Estimated by a model fitted to DFT

surrogate r2SCAN+rVV10 gives Ni₃P(110) (I4̄) on top of PtIn₂(110) (Fm3̄m) a work of separation per unit area of 2.14 J m⁻².
surrogate r2SCAN+rVV10 predicts that Ti₂O(011̄1) (P3̄m1) on top of KAuO₂(001) (Pmmm) (remark: this method failed a lab check: work of separation) has a work of separation per unit area of 0.24 J m⁻².
surrogate r2SCAN+rVV10 predicts that Pm-3m BaNbO3(100) on P4/nmm LaOCl(001) (remark: this method failed a lab check: work of separation) has a work of separation per unit area of 0.96 J m⁻².
surrogate r2SCAN+rVV10 gives Cs₂TeCl₆(110) (Fm3̄m) on top of Cu₂GeS₃(010) (Cc) a work of separation per unit area of 0.32 J m⁻².
surrogate r2SCAN+rVV10 predicts that VIr₃(110) (Pm3̄m) on top of ScPtSb(100) (F4̄3m) (remark: this method failed a lab check: work of separation) has a work of separation per unit area of 3.33 J m⁻².
surrogate r2SCAN+rVV10 predicts that Ag(110) (Fm3̄m) on top of WN(101̄2) (P6̄m2) has a work of separation per unit area of 2.62 J m⁻².
surrogate r2SCAN+rVV10 predicts that Ag(100) (Fm3̄m) on top of V₈N(100) (P4₂/mnm) has a work of separation per unit area of 3.18 J m⁻².
surrogate r2SCAN+rVV10 predicts that Gd₂BiO₂(001) (I4/mmm) on top of YSi₂(001) (I4₁/amd) has a work of separation per unit area of 2.32 J m⁻².
surrogate r2SCAN+rVV10 gives P63/mmc PdTe(0001) on F-43m NiMnSb(111) a work of separation per unit area of 2.99 J m⁻².
surrogate r2SCAN+rVV10 gives Ti₂C(100) (Fd3̄m) on top of NbAu₂(112̄0) (P6/mmm) a work of separation per unit area of 3.39 J m⁻².
surrogate r2SCAN+rVV10 gives P63/mmc Hf(10-10) on F-43m YPtSb(100) (remark: this method failed a lab check: work of separation) a work of separation per unit area of 2.58 J m⁻².
surrogate r2SCAN+rVV10 gives Ce(001) on a NbC(110) (rock salt type) substrate (remark: this method has passed no lab check, and failed one on pairs that react) an interface separation energy of 4.07 J m⁻².